At the ML-r2SCAN+U level, monoclinic Ni3Sb4O6F6 [P21/c, no. 14] (at 300 K) shows a monoisotopic lattice thermal conductivity of 2.48 W m⁻¹ K⁻¹.
At the ML-r2SCAN+rVV10, quasi-harmonic to first order level, rhombohedral SbSiTe3 [R-3, no. 148] shows a mean linear thermal expansion coefficient at 300 K from r2SCAN of 11.8 ppm/K.
At the ML-HSE06 + spin-orbit coupling level, an InxGa1−xAs (x = 0.75)/ZnS1−xTex (x = 0.25) heterostructure on a (110) InP substrate (remark: this method failed a lab check) shows a VBO (In0.75Ga0.25As − ZnS0.75Te0.25) of 0.58 eV.
At the ML-r2SCAN+rVV10 with HSE06 band edges level, an YSe(100) contact on Mg2Sn(110) (remark: this method failed a lab check) shows an n-SBH of 0.10 eV.
According to ML-r²SCAN, rhombohedral TiHgO3 [R3, no. 146] has a high-frequency dielectric constant ε_∞ (r2SCAN) of 6.74.
According to ML-r²SCAN, the (111) orthorhombic Ba2PdGe3 surface [Fmmm, no. 69] has a workfunction of 3.06 eV.
According to ML-r2SCAN+rVV10, the (10-14) rhombohedral Zn4TlP3 surface [R-3m, no. 166] has an ionization energy of 4.22 eV.
According to ML-r2SCAN+rVV10 with HSE06 band edges, Cu(111) on CaTiO3(100) (orthorhombic perovskite structure) has an n-SBH of 0.21 eV.
According to ML-r2SCAN+rVV10, monolayer WSi2N4 on a PdBi2 electrode has an unrelaxed work of separation W_sep of 0.31 J m⁻².
At the ML-r²SCAN level, the (103) tetragonal Fe3W3Pt2 surface [P4/mmm, no. 123] shows a surface formation energy of 2.61 J m⁻².
At the ML-r²SCAN level, rhombohedral Fe3GaZn [R-3m, no. 166] shows an unscreened plasma frequency of 4.44 eV.
At the ML-r²SCAN level, triclinic Ba2Na2ThTiPb2S9 [P-1, no. 2] (remark: without LO-TO splitting) shows a highest phonon wavenumber at q = 0 (without LO–TO splitting) of 342 cm-1.